At the ML-r²SCAN level, Sr$_{2}$Pt$_{3}$RuGa$_{4}$ in P-4m2 shows a ΔE$_{f}$ of -0.82 eV per atom.